Estimates, from a fitted model

Columns: ML-estimated static permittivity; ML-estimated band gap [electronvolts]; ML-estimated volume per atom [Å³ per atom]
MgLaPO = 20, 2.11, 19.16
GdCr3(YO3)4 = 17, 3.21, 11.77
Cs2ZrSb2O8 = 14, 3.95, 17.47
RhNiO4 = 17, 0.26, 9.87
La4GeSe8 = 18, 1.70, 26.9
Cd0.14Mn0.86Te = 15, 1.73, 28.1
NaZnGa3O6 = 8, 3.97, 12.23
Ti2Sr5N6 = 17, 2.08, 17.73